Surrogate-model predictions

Crystal  Functional  Remark  Result
cubic CuBr (100) covered by cubic Cu (100)  surrogate r²SCAN+rVV10  this method failed a lab check: work of separation  work of interfacial separation 1.3 J/m2
cubic MgPd (110) covered by tetragonal Nb3B2 (100)  surrogate r²SCAN+rVV10  -  work of interfacial separation 2.8 J/m2
orthorhombic RuAl2 (001) covered by orthorhombic Sr2PdO3 (001)  surrogate r²SCAN+rVV10  -  work of interfacial separation 0.95 J/m2
tetragonal Mo5Ge3 (101) covered by hexagonal Cr2AlC (0001)  surrogate r²SCAN+rVV10  -  work of interfacial separation 4.97 J/m2
cubic SrTiO3 (100) covered by cubic ZnTe (100)  surrogate r²SCAN+rVV10  -  work of interfacial separation 0.71 J/m2
monoclinic Sc2Si2O7 (010) covered by cubic Ca2Nb2O7 (110)  surrogate r²SCAN+rVV10  -  work of interfacial separation 0.87 J/m2
Pb (111)–rutile-structured TiO2 (110) interface  surrogate r²SCAN+rVV10  this method failed a lab check: a work of adhesion's change between two substrates  work of separation (WoS) 0.73 J/m2
orthorhombic SrN6 (113) covered by cubic Ag (111)  surrogate r²SCAN+rVV10  this method failed a lab check: work of separation  work of interfacial separation 0.48 J/m2
Imm2 Cu2SnTe3(010) on P-6m2 InSe(0001)  surrogate r²SCAN+rVV10  this method failed a lab check: work of separation  work of interfacial separation 0.21 J/m2
Fd-3m YRh2(110) on Fm-3m MnS(100)  surrogate r²SCAN+rVV10  this method failed a lab check: work of separation  work of interfacial separation 2.03 J/m2
rhombohedral CaSnO3 (01-12) covered by cubic CoGa (110)  surrogate r²SCAN+rVV10  this method failed a lab check: work of separation  work of interfacial separation 1.1 J/m2
C2/m Nb6C5(11-1) on P63/mmc Tm(10-10)  surrogate r²SCAN+rVV10  -  work of interfacial separation 3.75 J/m2